Compound & Space group & Functional & Abbe no. \\
\hline
MnInS2F & P2_1/m, monoclinic & ML-r2SCAN+U+rVV10 shifted to the HSE06 gap & 11.2 \\